Approximate values from a learned model for possibly hypothetical materials

Fm-3m NaCl(100)/R-3m KNdTe2(0001) interface by ML-r2SCAN+rVV10 (remark: this method failed a lab check) -> W_sep 0.17 J/m²
interface of InxGa1−xN (x = 0.375) with AlxGa1−xN (x = 0.75), (0001) orientation, at the in-plane lattice constant of In0.125Ga0.875N by ML-HSE06+SOC (remark: this method failed a lab check) -> valence band offset (In0.375Ga0.625N relative to Al0.75Ga0.25N) 0.66 eV
Nb4Pd [Fmmm], (133) surface by ML-DFT (r2SCAN) -> E_vac − EF 4.38 eV
NaBa4Ga2Y8O18Br3 [P42nm] by ML-DFT (r2SCAN) -> r2SCAN electronic dielectric constant 3.71
interface of AlP with Ge, (001) orientation, at the in-plane lattice constant of Si0.25Ge0.75 by ML-HSE06+SOC (remark: this method failed a lab check) -> conduction band offset (Ge relative to AlP) 0.48 eV
(In2O3)0.261(SiO2)0.31(Ga2O3)0.148(WO3)0.282 glass by ML-DFT (r2SCAN) (remark: a learned potential made the glass) -> static relative permittivity 10.6
orthorhombic HgSn5Br12 [Cmcm, no. 63] by ML-r2SCAN+U+rVV10 -> predicted band gap 1.95 eV
monoclinic Na3WF7 [Cm, no. 8] by ML-r2SCAN+U and HSE06 -> high-frequency dielectric constant 2.00
(110)-oriented tetragonal magnesium silicon phosphide surface [I-42d, no. 122] by ML-RPBE -> DFT-RPBE adsorption energy E_ads of N 0.63 eV
Ho3Si2Se [P63/mmc] by ML-DFT (r2SCAN) -> electron-phonon resistivity at 300 K 37.1 micro-ohm cm
(10-12)-oriented trigonal Ni2In2O5 surface [P-3m1, no. 164] by an ML model of the study of adsorption in HSE06 (starting from r2SCAN's structures) -> HSE06 ΔE_ads(H) -0.84 eV
tetragonal Tl2NiGeSe4 [I-42m, no. 121] by ML-hybrid DFT (HSE06) -> predicted band gap 1.01 eV
(Al2O3)0.496(TiO2)0.45(Ta2O5)0.054 glass by ML-r2SCAN+rVV10 (remark: a learned potential made the glass) -> material density 3.92 g/cc
triclinic Rb2InNpS4 [P1, no. 1] by ML-r2SCAN+rVV10 -> effective mass of electrons 2.64 m0
tetragonal Zn2SnSiAs4 [I-4, no. 82] by ML-DFT (r2SCAN) -> high-frequency dielectric constant 12.0
orthorhombic La3Si3Ni [Cmcm, no. 63] by ML-DFT (r2SCAN) -> G 36.5 GPa